Surrogate-model predictions

crystal & space group & system & functional & remark & result \\
\hline
zinc-blende CdTe & - & Te vacancy immediately neighbouring the Co_i defect & estimated HSE06 & - & binding energy with the Fermi level at the valence band's top -0.73 eV \\
θ-Al2O3 & - & substitutional Be on the Al sublattice paired with a Be_Al substitution & ML-estimated HSE06 & shallow levels aren't counted & +1/0 level, VBM-referenced 0.58 eV \\
bixbyite In2O3 & Ia-3 & complex of a single Mn atom replacing In and Ga at a site normally held by O at nearest-neighbour separation & ML-HSE06 & shallow levels aren't counted & location of ε(+3/+1) above the valence band edge 1.85 eV \\
zinc-blende AlAs & - & Be_Al-Li_Al pair & surrogate HSE06 & shallow levels aren't counted & transition level below conduction band (0/-1) 1.94 eV \\
C & Fd-3m & Cd hopping via vacancies, diamond-cubic, on C's site, paired with a vacancy of C, charge -2 & ML-HSE06 & - & energy barrier for diffusion (excluding formation) 8.99 eV \\
silicon & - & one Ni atom in an interstitial position immediately neighbouring one Pt atom in place of a host Si atom & surrogate HSE06 & - & binding energy of the -1 complex 0.55 eV \\
tetragonal SrTiO3 & - & La at a site normally held by Sr and the Be-on-Sr substitution on neighbouring sites & estimated HSE06 & shallow levels aren't counted & transition level above valence band (+2/+1) 0.42 eV \\
fluorite CaF2 & - & S in place of one F atom paired with an O atom at an interstitial site & surrogate HSE06 & - & binding energy with pair and constituents neutral 2.49 eV \\
alpha-Ge & - & Mo on Ge's site next to Te on Ge's site & ML-HSE06 & - & binding energy (attraction positive) for Mo_Ge(0) + Te_Ge(+2) + 2 e⁻ → Mo_Ge–Te_Ge(0) 0.84 eV \\
zinc-blende GaAs & - & F on As's site next to a vacancy of As & ML-HSE06 & shallow levels aren't counted & transition level above valence band (+3/+1) 0.2 eV \\
InGaZnO4 & P2/m & Mn_Ga-N_O complex, an ordered alloy & ML-estimated HSE06 & shallow levels aren't counted & E(+4/+1) − E_VBM 0.97 eV \\
rutile SnO2 & P42/mnm & In_Sn substitution next to Zr substituting for Sn & ML-HSE06 & shallow levels aren't counted & ε(+1/0) referenced to the valence band edge 0.24 eV \\
HfO2 & Pca21 & extra Na atom between lattice sites with one Mo atom in place of a host Hf atom as its nearest neighbour & ML-predicted HSE06 & - & binding energy with the Fermi level at the host's own trapped hole's level -0.11 eV \\
Hf0.5Zr0.5O2 in hafnia's polar orthorhombic form, with Hf and Zr in alternate (001) planes & - & Ba on Zr's site next to interstitial O & ML-HSE06 & - & binding energy (positive if they attract) (Ba_Zr(-2) + O_i(0) → Ba_Zr–O_i(-2)) 0.82 eV \\
wurtzite GaN & - & Co_i-H_i complex & ML-estimated HSE06 & shallow levels aren't counted & transition level above valence band (+2/0) 2.25 eV \\
α-quartz SiO$_2$ & P3$_2$21 & interstitial vanadium diffusion, triply positive & surrogate r2SCAN meta-GGA & - & migration barrier 0.64 eV \\
wurtzite ZnO & - & As substituting for O and As occupying one O site side by side & ML-estimated HSE06 & shallow levels aren't counted & energy of the +3/+2 transition above the valence band top 0.15 eV \\
litharge-type SnO & - & +3 state of In in interstitial configuration & estimated r2SCAN & - & energy barrier for diffusion (excluding formation) 0.77 eV \\
monoclinic ZrO2 & - & zirconium vacancy beside a vacant oxygen site & ML-HSE06 & shallow levels aren't counted & location of ε(-2/-3) above the valence band edge 4.97 eV \\
wurtzite AlN & - & Be on Al's site next to K on Al's site & ML-predicted HSE06 & - & fixed-charge binding energy (q = -3) -0.57 eV \\
2H-WS2 & P63/mmc & Mo_W-Si_S complex & ML-estimated HSE06 & - & reaction energy gain for Mo_W(0) + Si_S(-2) → Mo_W–Si_S(-2) -0.15 eV \\
Y2O3 & Ia-3 & Si migration by the interstitial mechanism, bixbyite, charge +2 & surrogate r2SCAN & - & rate-limiting migration barrier 1.64 eV \\
orthorhombic Si2N2O & - & C_O-Te_O pair & surrogate HSE06 & - & pair binding energy (C_O(+1) + Te_O(+1) → C_O–Te_O(+2)) 1.47 eV \\
C54 TiSi2 & - & Sr_Si–V_Si complex & ML-predicted r2SCAN & - & long-range migration barrier 1.87 eV \\
4H-SiC & P63mc & S-on-C substitution and Ti occupying one C site on neighbouring sites & surrogate HSE06 & shallow levels aren't counted & +2/+1 level relative to the VBM 2.27 eV \\
SiGe, ordered as zinc blende (the real alloy is random) & - & complex of Sc substituting for Si and interstitial F at nearest-neighbour separation & surrogate HSE06 & shallow levels aren't counted & ε(0/-2) referenced to the valence band edge 0.73 eV \\
InGaAs2 & P-4m2 & interstitial Hf [0], ordered zinc-blende & estimated r2SCAN & - & migration barrier 1.11 eV \\
ZB InP & - & Si substituting for In directly beside a single W atom replacing In & ML-HSE06 & - & energy released by the reaction Si_In(+1) + W_In(+3) → Si_In–W_In(+4) -0.83 eV \\
anatase TiO2 & - & Ge in interstitial configuration carrying total charge +2 & estimated r2SCAN & - & diffusion barrier 1.16 eV \\
β-Ga2O3 & - & P on O's site next to Y on Ga's site & surrogate HSE06 & - & binding energy of the pair in charge state +3 0.05 eV \\
cubic ZnTe & - & Ca_Zn-P_Te pair & ML-predicted HSE06 & - & binding energy when E_F lies at the conduction band's bottom 0.25 eV \\
β-Si3N4 & P63/m & Zr occupying one Si site next to Ba at a site normally held by Si & surrogate HSE06 & - & binding energy (positive if they attract) (Fermi level at the valence band's top) 0.58 eV \\